Estimates from a network trained on simulations for real and hypothetical materials.

Formula; Symmetry; System; Functional; Energy of adsorption of H2O from the D4-corrected HSE06 hybrid functional [eV]
SrCoRuO5; P2_1/c; (10-1) surface; an ML model of the study of adsorption in HSE06+D4 (starting from r2SCAN's structures); -1.0